# Output of a DFT surrogate for real and hypothetical materials (not simulated directly)

According to ML-HSE06 with spin–orbit coupling, the MgxZn1−xO (x = 0.1875)/InxAl1−xN (x = 0.25) heterojunction, pseudomorphic on Al0.6875Ga0.3125N(10−10) (remark: this method failed a lab check) has a valence band step from the second layer to the first layer of 0.16 eV.
According to ML-r2SCAN+rVV10, the (1 0 1) surface plane of Mn2Pt5Sc (Pbam) has an E_surf of 2.31 J/m^2.